Estimates for ideal, clean interfaces

- cubic VTc(111) on a hexagonal AlTi4N3(0001) substrate: ML-estimated r²SCAN+rVV10 work of separation 4.69 J/m²
- rhombohedral LaAlO3(10-14) on a cubic TlCl(110) substrate: ML-estimated r²SCAN+rVV10 work of separation 0.77 J/m²
- cubic Si(110) on a cubic RbBr(110) substrate: ML-estimated r²SCAN+rVV10 work of separation 0.35 J/m²
- Ir(001)/α-silicon nitride-type Si3N4(10−10): ML-estimated r²SCAN+rVV10 (remark: this method failed its lab check) work of separation 3.17 J/m²
- hexagonal YSi2(11-20) on a cubic BaNbO3(100) substrate: ML-estimated r²SCAN+rVV10 work of separation 1.52 J/m²
- F-43m BP(100) on Fm-3m LiF(100): ML-estimated r²SCAN+rVV10 work of separation 0.32 J/m²
- cubic LaB6(111) on a hexagonal Ti2InN(0001) substrate: ML-estimated r²SCAN+rVV10 work of separation 3.75 J/m²
- Fd-3m YNi2(111) on Fd-3m Pd13Te3(111): ML-estimated r²SCAN+rVV10 work of separation 4.17 J/m²
- rhombohedral Bi4Se3(0001) on a hexagonal TlInS2(10-10) substrate: ML-estimated r²SCAN+rVV10 (remark: this method failed a lab check: work of separation) work of separation 0.3 J/m²
- cubic Sc3InN(110) on a tetragonal RuO2(110) substrate: ML-estimated r²SCAN+rVV10 work of separation 4.39 J/m²
- I41/amd NbBO4(100) on R-3m LiRhO2(0001): ML-estimated r²SCAN+rVV10 work of separation 1.16 J/m²
- I41/amd MoB(001) on P42/mmc PtS(100): ML-estimated r²SCAN+rVV10 (remark: this method failed a lab check: work of separation) work of separation 2.19 J/m²
- monoclinic HgCdO2(100) on a cubic SrS(100) substrate: ML-estimated r²SCAN+rVV10 work of separation 0.75 J/m²
- cubic Pt(111) on an orthorhombic LaCrO3(110) substrate: ML-estimated r²SCAN+rVV10 (remark: this method failed a lab check: work of separation) work of separation 1.41 J/m²
- RuAl(110)/TaN-terminated ε-TaN-type TaN(11−21): ML-estimated r²SCAN+rVV10 (remark: this method has passed no lab check, and failed one on pairs that react) work of separation 3.38 J/m²
- trigonal Sb2Te(0001) on a W(110) (Im-3m) substrate: ML-estimated r²SCAN+rVV10 work of separation 2.04 J/m²
- tetragonal Ba2PbO4(001) on a tetragonal ZnSb2O6(100) substrate: ML-estimated r²SCAN+rVV10 work of separation 0.65 J/m²
- hexagonal ThNi2(0001) on a hexagonal WC(10-10) substrate: ML-estimated r²SCAN+rVV10 work of separation 4.53 J/m²
- hexagonal V2AlC(0001) on a cubic PdGa(100) substrate: ML-estimated r²SCAN+rVV10 work of separation 3.8 J/m²
- cubic RuAl(100) on a hexagonal PtSn(10-11) substrate: ML-estimated r²SCAN+rVV10 work of separation 4.49 J/m²
- Pnma Ba3GeO(010) on I-4 Cu2ZnSnS4(001): ML-estimated r²SCAN+rVV10 work of separation 1.66 J/m²
- cubic CoAl(111) on a hexagonal NbN(10-10) substrate: ML-estimated r²SCAN+rVV10 work of separation 3.3 J/m²
- C2/m CuNbO3(110) on I4/mmm Ca4Sb2O(001): ML-estimated r²SCAN+rVV10 work of separation 0.97 J/m²
- hexagonal RhTe(10-10) on a W(110) (Im-3m) substrate: ML-estimated r²SCAN+rVV10 work of separation 2.97 J/m²